- interface of Ga0.4375Al0.5625As with Ga0.0625Al0.9375As on a (110) GaAs substrate: ML-HSE06 + spin-orbit coupling (remark: this method failed a lab check) hole barrier from the first layer into the second 0.22 eV
- interface of Zn0.25Cd0.75S0.3125Te0.6875 with CdTe0.3125Se0.6875 on a (110) GaSb substrate: ML-HSE06 + spin-orbit coupling (remark: this method failed a lab check) hole barrier from the first layer into the second 0.15 eV
- Al0.9375Ga0.0625As/GaAs0.875P0.125 on GaAs0.875P0.125(110): ML-HSE06 + spin-orbit coupling (remark: this method failed a lab check) hole barrier from the first layer into the second -0.47 eV
- interface of GaP with AlAs on a (001) GaAs substrate: ML-HSE06 + spin-orbit coupling (remark: this method failed a lab check) hole barrier from the first layer into the second 0.30 eV
- In0.125Al0.875As0.0625P0.125Sb0.8125/In0.375Al0.625As0.8125Sb0.1875 on GaSb(001): ML-HSE06 + spin-orbit coupling (remark: this method failed a lab check) hole barrier from the first layer into the second 0.13 eV
- interface of In0.0625Al0.625Ga0.3125N with Ga0.6875Al0.3125N on a (0001) Al0.1875Ga0.8125N substrate: ML-HSE06 + spin-orbit coupling (remark: this method failed a lab check) hole barrier from the first layer into the second -0.14 eV
- AlAs0.6875P0.3125/AlAs0.125P0.875 on GaAs(001): ML-HSE06 + spin-orbit coupling (remark: this method failed a lab check) hole barrier from the first layer into the second 0.19 eV
- interface of AlP0.0625As0.9375 with Al0.4375Ga0.5625As0.625Sb0.375 on a (110) Al0.5Ga0.5P substrate: ML-HSE06 + spin-orbit coupling (remark: this method failed a lab check) hole barrier from the first layer into the second -1.06 eV
- interface of Al0.875In0.125Sb with ZnTe0.9375Se0.0625 on a (001) ZnTe substrate: ML-HSE06 + spin-orbit coupling (remark: this method failed a lab check) hole barrier from the first layer into the second 0.53 eV
- In0.25Al0.625Ga0.125Sb/Al0.1875Ga0.8125As0.5Sb0.5 on InP(001): ML-HSE06 + spin-orbit coupling (remark: this method failed a lab check) hole barrier from the first layer into the second 0.38 eV
- AlAs0.625Sb0.375/Al0.5625Ga0.4375As0.4375P0.5625 on In0.25Al0.75As(001): ML-HSE06 + spin-orbit coupling (remark: this method failed a lab check) hole barrier from the first layer into the second 0.39 eV
- interface of Ge0.6875Si0.3125 with Ge0.1875Si0.8125 on a (001) Si substrate: ML-HSE06 + spin-orbit coupling (remark: this method failed a lab check) hole barrier from the first layer into the second 0.53 eV
- Ge/Al0.5625Ga0.4375As on In0.1875Ga0.8125P(001): ML-HSE06 + spin-orbit coupling (remark: this method failed a lab check) hole barrier from the first layer into the second 0.98 eV
- interface of Si0.6875Ge0.21875Sn0.09375 with Ge0.9375Si0.0625 on a (110) Ge substrate: ML-HSE06 + spin-orbit coupling (remark: this method failed a lab check) hole barrier from the first layer into the second -0.31 eV
- interface of Al0.125Ga0.875As0.1875Sb0.8125 with InP0.6875As0.3125 on a (110) InAs substrate: ML-HSE06 + spin-orbit coupling (remark: this method failed a lab check) hole barrier from the first layer into the second 0.69 eV
- interface of CdTe0.0625Se0.9375 with CdTe0.375Se0.625 on a (110) InAs0.25P0.75 substrate: ML-HSE06 + spin-orbit coupling (remark: this method failed a lab check) hole barrier from the first layer into the second -0.43 eV
- interface of ZnSe with Al0.375In0.625P on a (001) GaSb substrate: ML-HSE06 + spin-orbit coupling (remark: this method failed a lab check) hole barrier from the first layer into the second -0.19 eV
- In0.125Ga0.875As0.125Sb0.875/ZnS0.25Te0.75 on Al0.8125Ga0.1875Sb(001): ML-HSE06 + spin-orbit coupling (remark: this method failed a lab check) hole barrier from the first layer into the second 0.69 eV
- interface of AlSb0.3125P0.6875 with Al0.75In0.25P on a (001) GaAs0.875P0.125 substrate: ML-HSE06 + spin-orbit coupling (remark: this method failed a lab check) hole barrier from the first layer into the second 0.77 eV
- In0.6875Al0.3125P/In0.25Ga0.75As0.875Sb0.125 on GaP(001): ML-HSE06 + spin-orbit coupling (remark: this method failed a lab check) hole barrier from the first layer into the second -0.90 eV
- Al0.9375Ga0.0625As0.625Sb0.375/GaAs0.3125Sb0.6875 on Ge0.9Sn0.1(001): ML-HSE06 + spin-orbit coupling (remark: this method failed a lab check) hole barrier from the first layer into the second -0.73 eV
- AlAs0.5P0.5/AlAs0.25P0.75 on Hg0.3125Mg0.6875S(110): ML-HSE06 + spin-orbit coupling (remark: this method failed a lab check) hole barrier from the first layer into the second 0.07 eV
- interface of AlSb0.875As0.125 with AlSb0.1875As0.8125 on a (110) InP substrate: ML-HSE06 + spin-orbit coupling (remark: this method failed a lab check) hole barrier from the first layer into the second 0.63 eV
- interface of Cd0.4375Zn0.5625Se with Mg0.3125Cd0.6875S on a (001) Zn0.625Cd0.375Se substrate: ML-HSE06 + spin-orbit coupling (remark: this method failed a lab check) hole barrier from the first layer into the second 0.82 eV
- In0.375Al0.625As0.75P0.25/In0.75Al0.25P on InP(001): ML-HSE06 + spin-orbit coupling (remark: this method failed a lab check) hole barrier from the first layer into the second 0.17 eV
- interface of In0.0625Al0.125Ga0.8125As with ZnTe0.5625S0.4375 on a (110) In0.75Al0.25As substrate: ML-HSE06 + spin-orbit coupling (remark: this method failed a lab check) hole barrier from the first layer into the second 0.46 eV
- Si0.125Ge0.875/Si0.9375Ge0.0625 on GaAs(110): ML-HSE06 + spin-orbit coupling (remark: this method failed a lab check) hole barrier from the first layer into the second 0.48 eV
- Al0.25Ga0.75As/In0.1875Al0.4375Ga0.375As0.8125P0.1875 on GaAs(001): ML-HSE06 + spin-orbit coupling (remark: this method failed a lab check) hole barrier from the first layer into the second 0.13 eV
- interface of Al0.125Ga0.875As0.8125Sb0.1875 with InP on a (110) Ge substrate: ML-HSE06 + spin-orbit coupling (remark: this method failed a lab check) hole barrier from the first layer into the second 0.48 eV
- interface of Al0.1875In0.8125As with GaSb0.4375P0.5625 on a (001) GaAs substrate: ML-HSE06 + spin-orbit coupling (remark: this method failed a lab check) hole barrier from the first layer into the second -0.14 eV
- InSb/InAs on In0.5625Ga0.4375Sb(001): ML-HSE06 + spin-orbit coupling (remark: this method failed a lab check) hole barrier from the first layer into the second 0.48 eV
- GaSb/In0.125Al0.875As0.4375Sb0.5625 on InAs(001): ML-HSE06 + spin-orbit coupling (remark: this method failed a lab check) hole barrier from the first layer into the second 0.59 eV